Estimated by a model fitted to DFT

Task: estimate the surrogate r2SCAN+rVV10 result for MgB2(10-10) (P6/mmm) on top of BaTiO3(100) (P4mm) (remark: this method failed a lab check: work of separation).
Answer: work of separation 2.7 J/m2

Q: What does surrogate r2SCAN+rVV10 give for Pt2Si(112) (I4/mmm) on top of Pd3Sn(100) (Pm-3m)?
A: The work of separation is 3.3 J/m2.

Q: What does surrogate r2SCAN+rVV10 give for Nb2GaC(10-10) (P6_3/mmc) on top of Nb3B4(001) (Immm)?
A: The work of separation is 4.2 J/m2.

Q: What does surrogate r2SCAN+rVV10 give for C(111) (Fd-3m) on top of GaSe(0001) (P-6m2)?
A: The work of separation is 1 J/m2.

Task: estimate the surrogate r2SCAN+rVV10 result for P-3m1 CaMg2Sb2(0001) on P63mc PbI2(0001).
Answer: work of separation 0.3 J/m2

Task: estimate the surrogate r2SCAN+rVV10 result for Sb2Te(0001) (P-3m1) on top of NbAu2(10-10) (P6/mmm).
Answer: work of separation 2.1 J/m2

Q: What does surrogate r2SCAN+rVV10 give for CoPt(001) (P4/mmm) on top of BaF2(110) (Fm-3m) (remark: this method failed a lab check: work of separation)?
A: The work of separation is 0.5 J/m2.

Q: What does surrogate r2SCAN+rVV10 give for Fm-3m PrH2(111) on Pmn21 WTe2(001)?
A: The work of separation is 0.8 J/m2.

Q: What does surrogate r2SCAN+rVV10 give for Ba3SnO(100) (Pm-3m) on top of ZrGe(010) (Pnma)?
A: The work of separation is 1.5 J/m2.

Q: What does surrogate r2SCAN+rVV10 give for DyH2(111) (Fm-3m) on top of ZrB2(0001) (P6/mmm)?
A: The work of separation is 3.1 J/m2.

Q: What does surrogate r2SCAN+rVV10 give for HfH2(101) (I4/mmm) on top of V3B2(110) (P4/mbm)?
A: The work of separation is 3.7 J/m2.

Task: estimate the surrogate r2SCAN+rVV10 result for Sr3Ti2O7(001) (I4/mmm) on top of LiBr(100) (Fm-3m).
Answer: work of separation 0.8 J/m2